Compound; Space group; Theory; Valence band DOS mass [mₑ]
CsKPb2As2; Pnma; ML-r²SCAN+rVV10; 1.32
Sr3LaCr2Te2O12; P1; ML-r²SCAN+U; 3.19
La3ReO6Cl3; P63/m; ML-r²SCAN+rVV10; 13.6
BaCa3Cu2O6; Cm; ML-r²SCAN; 4.0
GdBiO4; P21/c; ML-r²SCAN; 7.1
LaBiO3; C2/c; ML-r²SCAN; 9.1
SrAg2SnSe2S2; C2; ML-r²SCAN+rVV10; 0.44
Tl2Mn3Se4; Cmmm; ML-r²SCAN+rVV10; 2.61